Estimated by a model fitted to DFT

Within ML-estimated HSE06, Mn occupying one Hf site and the Cr_i defect on neighbouring sites in ferroelectric orthorhombic HfO2 (remark: shallow levels aren't counted) is found to have a depth of the -3/-4 level below the CBM of 0.39 eV.